Estimated by a model fitted to DFT

{"compound": "alpha-aluminum oxide", "system": "barium on the aluminum site adjacent to fluorine on the oxygen site", "method": "ML-predicted hybrid DFT (HSE06)", "remark": "shallow levels aren't counted", "transition level below conduction band (0/-2) [eV]": 0.62}
{"compound": "wurtzite GaN", "space_group": "P63mc", "system": "Mg on Ga's site next to interstitial Cl", "method": "ML-predicted hybrid DFT (HSE06)", "remark": "shallow levels aren't counted", "transition level above valence band (-1/-2) [eV]": 3.04}